Surrogate-model predictions

At the ML-HSE06 level, Na on Hf's site next to interstitial Cu in baddeleyite-type HfO2 shows a binding energy evaluated at the conduction band's bottom of 0.05 eV.